Estimates, from a fitted model

Columns: ML-estimated Debye temperature Θ_D [kelvin]; ML-estimated formation enthalpy [eV/atom]; ML-estimated bulk modulus [GPa]
Sr3Al2As4 | 273 -1.1 49.5
BeKP | 440 -0.58 40.2
Sc<sub>2</sub>MgAs<sub>2</sub> | 371 -1.2 79
Pt<sub>2</sub>TbP<sub>2</sub> | 262 -1.1 161
F | 157 -0.22 4.01
EuSi<sub>13</sub> | 472 -0.11 90
Co2P2Sn | 425 -0.41 126
Ni<sub>2</sub>LaB<sub>2</sub> | 379 -0.48 128